Estimated by a model fitted to DFT

compound & symmetry & case & theory & result \\
\hline
CdTe & F-43m & interstitial Cr atom with charge +1, zinc-blende & ML-estimated r2SCAN & activation energy for migration 0.38 eV \\
ZnO & P63mc & interstitial Ru atoms carrying total charge +1, wurtzite & surrogate HSE06 & kinetic barrier to long-range diffusion 0.9 eV \\